Estimates for ideal, clean interfaces

With ML-r2SCAN+rVV10, we obtain for NdPt<sub>2</sub> (110) covered by HfGe<sub>2</sub> (010) an interface separation energy of 3.3 J/m2. With ML-r2SCAN+rVV10, we obtain for Tl(0001) on Ta-ended Ta2N(0001) (ε-Fe2N structure) (remark: this method has passed no lab check, and failed one on pairs that react) a work of interfacial separation per unit area of 2.3 J/m2. Calculations on La(111) on WB(110) (α-MoB structure) with ML-r2SCAN+rVV10 (remark: this method has passed no lab check, and failed one on pairs that react) yield a work of interfacial separation per unit area of 3.1 J/m2. With ML-r2SCAN+rVV10, we obtain for orthorhombic CsPbBr<sub>3</sub> (010) covered by BaCu<sub>2</sub>O<sub>2</sub> (001) an interface separation energy of 0.9 J/m2.